Surrogate-model predictions

When Coᵢ diffusion in zinc-blende AsGa (space group No. 216) (charge state +2) is calculated with ML-r²SCAN, the migration barrier is 0.55 eV.